## Al₂O₃ with a ScZn metal gate
ML-r²SCAN results
remark: a learned potential made the glass
unrelaxed work of separation: 3.19 J/m²

## ZrO₂ with a largely disordered BeMo metal gate
ML-r²SCAN results
remark: a learned potential made the glass
unrelaxed work of separation: 3.09 J/m²

## Al₂O₃ with a Mo₃Ga metal gate, with 2 O/nm² at the interface
ML-r²SCAN results
remark: a learned potential made the glass
unrelaxed work of separation: 1.78 J/m²

## HfO₂ with a largely disordered Cd₃Ru metal gate, with 2 O/nm² at the interface
ML-r²SCAN results
remark: a learned potential made the glass
unrelaxed work of separation: 2.07 J/m²

## SiO₂ with a Bi metal gate
ML-r²SCAN results
remark: a learned potential made the glass
unrelaxed work of separation: 0.04 J/m²

## HfO₂ with a crystalline TaTiN₂ metal gate, with 2 O/nm² at the interface
ML-r²SCAN results
remark: a learned potential made the glass
unrelaxed work of separation: 3.55 J/m²

## HfO₂ with an AgIr metal gate
ML-r²SCAN results
remark: a learned potential made the glass
unrelaxed work of separation: 0.73 J/m²

## largely disordered Cu3Ru on amorphous Al2O3 with 4.5 O/nm² between them
ML-r²SCAN results
remark: a learned potential made the glass
unrelaxed work of separation: 2.23 J/m²

## HfO₂ with a Mg₃Co metal gate
ML-r²SCAN results
remark: a learned potential made the glass
unrelaxed work of separation: 1.80 J/m²

## Al₂O₃ with a Nb₃Ga metal gate
ML-r²SCAN results
remark: a learned potential made the glass
unrelaxed work of separation: 1.62 J/m²

## HfO₂ with a GaMn metal gate, with 7 O/nm² at the interface
ML-r²SCAN results
remark: a learned potential made the glass
unrelaxed work of separation: 2.68 J/m²

## Re3Ag on amorphous HfO2 with 2 O/nm² between them
ML-r²SCAN results
remark: a learned potential made the glass
unrelaxed work of separation: 2.01 J/m²

## ZrO₂ with a crystalline W₃Lu metal gate
ML-r²SCAN results
remark: a learned potential made the glass
unrelaxed work of separation: 4.13 J/m²

## ZrO₂ with a Tc₃W metal gate, with 7 O/nm² at the interface
ML-r²SCAN results
remark: a learned potential made the glass
unrelaxed work of separation: 2.76 J/m²

## HfO₂ with an AuBa metal gate, with 7 O/nm² at the interface
ML-r²SCAN results
remark: a learned potential made the glass
unrelaxed work of separation: 2.84 J/m²

## AlSn on amorphous ZrO2 with 7 O/nm² between them
ML-r²SCAN results
remark: a learned potential made the glass
unrelaxed work of separation: 3.50 J/m²